Ca2ScO4 (space group I4/mmm)
functional: ML-HSE06 hybrid DFT
predicted band gap: 0.00 eV

NiScBiO4 (space group Imma)
functional: ML-HSE06 hybrid DFT
predicted band gap: 2.67 eV

In<sub>2</sub>(TiN<sub>2</sub>)<sub>3</sub> (space group R-3c, rhombohedral)
functional: ML-HSE06 hybrid DFT
predicted band gap: 1.62 eV

CsPa3O8 (space group R-3m)
functional: ML-HSE06 hybrid DFT
predicted band gap: 4.35 eV

Cs<sub>2</sub>BaPu<sub>3</sub>O<sub>12</sub> (space group R-3m, rhombohedral)
functional: ML-HSE06 hybrid DFT
predicted band gap: 2.34 eV

KNaTlF<sub>5</sub> (space group C2/c, monoclinic)
functional: ML-HSE06 hybrid DFT
predicted band gap: 5.31 eV

Sr<sub>2</sub>NiP (space group Fm-3m, cubic)
functional: ML-HSE06 hybrid DFT
predicted band gap: 0.00 eV

monoclinic neodymium orthoniobate
functional: ML-DD-RSH-CAM
remark: 4f levels left out
predicted band gap: 6.49 eV

Pb7GeO16 (space group Immm)
functional: ML-HSE06 hybrid DFT
predicted band gap: 0.16 eV

MgMo<sub>4</sub>O<sub>4</sub>(PO<sub>4</sub>)<sub>4</sub> (space group P-1, triclinic)
functional: ML-HSE06 hybrid DFT
predicted band gap: 1.60 eV

CaCoFeO<sub>4</sub> (space group C222<sub>1</sub>, orthorhombic)
functional: ML-HSE06 hybrid DFT
predicted band gap: 2.64 eV

LiCa2MnH6 (space group Fm-3m)
functional: ML-HSE06 hybrid DFT
predicted band gap: 3.23 eV

Na<sub>6</sub>Pb<sub>2</sub>O<sub>7</sub> (space group P-1, triclinic)
functional: ML-HSE06 hybrid DFT
predicted band gap: 2.27 eV

Ba<sub>12</sub>Ca<sub>2</sub>U<sub>3</sub>N<sub>16</sub> (space group R32, rhombohedral)
functional: ML-HSEsol
predicted band gap: 0.32 eV

K3GdBr6 (space group P21/c)
functional: ML-HSE06 hybrid DFT
predicted band gap: 5.50 eV

Bi<sub>3</sub>Al<sub>3</sub>W<sub>2</sub>Se<sub>13</sub> (space group P312, trigonal)
functional: ML-HSE06+D3
predicted band gap: 1.07 eV

Pb<sub>6</sub>Y<sub>2</sub>MnSn<sub>2</sub>Te<sub>13</sub> (space group P-1, triclinic)
functional: ML-HSE06 hybrid DFT
predicted band gap: 0.54 eV

Sc<sub>3</sub>Al<sub>2</sub>Fe<sub>4</sub>Ni<sub>3</sub>Ge<sub>7</sub> (space group I-4m2, tetragonal)
functional: ML-HSE06 hybrid DFT
predicted band gap: 0.00 eV

SnIrO4 (space group P1)
functional: ML-HSE06 hybrid DFT
predicted band gap: 0.97 eV

FeLi<sub>2</sub>Mg<sub>4</sub> (space group C2/m, monoclinic)
functional: ML-HSE06 hybrid DFT
predicted band gap: 0.00 eV

RaNa<sub>2</sub>Li<sub>4</sub>TiO<sub>7</sub> (space group P-1, triclinic)
functional: ML-evGW0
predicted band gap: 6.50 eV

Ca2ZnTeS2 (space group Cmc21)
functional: ML-HSE06+D3
predicted band gap: 3.11 eV

Cu2MgAl2S5 (space group I-42d)
functional: ML-HSE06 hybrid DFT
predicted band gap: 3.10 eV

FeGa<sub>2</sub>O<sub>4</sub> (space group I4<sub>1</sub>/a, tetragonal)
functional: ML-GW (G0W0@r2SCAN)
predicted band gap: 1.53 eV